# Values estimated by a neural network for real and hypothetical materials

We ran ML-r2SCAN+rVV10 on corundum-structured In<sub>2</sub>O<sub>3</sub>(11−20) with a Rh(111) overlayer (remark: this method failed a lab check) and found that its ideal work of separation is 1.91 J/m². When trigonal BaMg<sub>2</sub>Sb<sub>2</sub>(10-11) on orthorhombic W<sub>2</sub>C(101) is calculated with ML-r2SCAN+rVV10 (remark: this method failed a lab check), the ideal work of separation is 2.07 J/m².